ML estimates for possibly hypothetical materials (not first-principles results).

formula	symmetry	case	functional	remark	result
Ge39Sb23Te21Si17 glass	-	-	ML-r2SCAN+rVV10	a learned potential made the glass	density 5.2 g/cm^3
Sr3MgPtO6	R-3c	at 300 K	ML-r²SCAN	-	lattice thermal conductivity κ_pure of isotopically pure material 5 W m⁻¹ K⁻¹
Rh2GaPd	P4/mmm	-	ML-r²SCAN	-	plasma energy ħω_p 5.7 eV
BaSb2	Cmce	-	ML-r2SCAN+rVV10	-	incompressibility 34 GPa
amorphous Ba62Y20Mo11Lu7 oxide	-	-	ML-r2SCAN+rVV10	a learned potential made the glass	E 50 GPa
Pt	Fm-3m	dilute Si solute	ML-r²SCAN	-	solution energy E_sol (elemental solute reference) -1.4 eV
Y6RhPd2	P21/c	-	ML-r²SCAN	-	plasma energy ħω_p 1.7 eV
Ca5Ag3 on 4H-SiC(0001)	-	-	ML-r²SCAN	-	energy per unit interface area 1.4 J m⁻²